Estimated by a model fitted to DFT

CsF(100) covered by Ta<sub>2</sub>Se(001)
functional: ML-r²SCAN+rVV10
remark: this method failed a lab check: work of separation
W<sub>sep</sub>: 0.27 J m-2

Y(0001) on Mo2N(101) (anti-anatase structure)
functional: ML-r²SCAN+rVV10
remark: this method has passed no lab check, and failed one on pairs that react
W<sub>sep</sub>: 3.96 J m-2

PrCd(110) covered by ScB<sub>12</sub>(100)
functional: ML-r²SCAN+rVV10
W<sub>sep</sub>: 2.8 J m-2

rhombohedral GeTe(11-20) covered by ZrB<sub>12</sub>(110)
functional: ML-r²SCAN+rVV10
remark: this method failed a lab check: work of separation
W<sub>sep</sub>: 1.58 J m-2

NdGa<sub>2</sub>(10-12) covered by Cr<sub>3</sub>Si(110)
functional: ML-r²SCAN+rVV10
W<sub>sep</sub>: 3.68 J m-2

Fm-3m TbN(100) on R-3 BaSnF6(01-12)
functional: ML-r²SCAN+rVV10
W<sub>sep</sub>: 0.99 J m-2

RbSmS<sub>2</sub>(0001) covered by Zr<sub>2</sub>InN(0001)
functional: ML-r²SCAN+rVV10
remark: this method failed a lab check: work of separation
W<sub>sep</sub>: 0.41 J m-2

BP(110) covered by CuAu(110)
functional: ML-r²SCAN+rVV10
remark: this method failed a lab check: work of separation
W<sub>sep</sub>: 2.14 J m-2

AlF<sub>3</sub>(10-11) covered by MoSe<sub>2</sub>(0001)
functional: ML-r²SCAN+rVV10
W<sub>sep</sub>: 0.19 J m-2

Fd-3m YPt2(111) on Fm-3m Al(111)
functional: ML-r²SCAN+rVV10
W<sub>sep</sub>: 3.91 J m-2

Ta(110)/BaSO<sub>4</sub>(100) (baryte type) interface
functional: ML-r²SCAN+rVV10
remark: this method failed a lab check: a work of adhesion's change between two substrates
W<sub>sep</sub>: 0.81 J m-2

ZrGe<sub>2</sub>(001) covered by SrNb<sub>4</sub>O<sub>6</sub>(001)
functional: ML-r²SCAN+rVV10
W<sub>sep</sub>: 1.16 J m-2

Ta<sub>5</sub>Si<sub>3</sub>(211) covered by Hf<sub>3</sub>AlN(001)
functional: ML-r²SCAN+rVV10
W<sub>sep</sub>: 3.49 J m-2

Cmcm Pd3S(111) on Cmc21 WP2(021)
functional: ML-r²SCAN+rVV10
W<sub>sep</sub>: 2.98 J m-2

BAs(100) covered by bcc W(100)
functional: ML-r²SCAN+rVV10
remark: this method failed a lab check: work of separation
W<sub>sep</sub>: 4.34 J m-2

MoSi<sub>2</sub>(110) covered by V<sub>3</sub>B<sub>2</sub>(110)
functional: ML-r²SCAN+rVV10
W<sub>sep</sub>: 4.76 J m-2